Values estimated by a neural network for known or invented materials.

ML-r²SCAN0, of the electrons alone, at long wavelengths gives K2Ra2TeO6 [C2/c] a refractive index of 1.74.

ML-r²SCAN and r²SCAN+rVV10 gives ZrP2O7 [Fddd] a refractive index of 1.71.

ML-r²SCAN and HSE06 gives CaAc2O4 [Pnma, no. 62] a refractive index of 1.95.

ML-HSE06 gives ordered Al0.3In0.45Ga0.25As [Pm, no. 6] a refractive index of 3.16.

ML-HSE06 gives C6H13Cl2NO [P-1] a refractive index of 1.564.

ML-HSE06 predicts that W2MoSe6 [P-6m2, no. 187] has a refractive index of 3.35.

ML-r²SCANh, of the electrons alone, at long wavelengths predicts that Sc2AuSiTeSe3 [Cm, no. 8] has a refractive index of 3.14.

ML-HSE06 gives Ca2P2S6 [P21/c, no. 14] a refractive index of 2.18.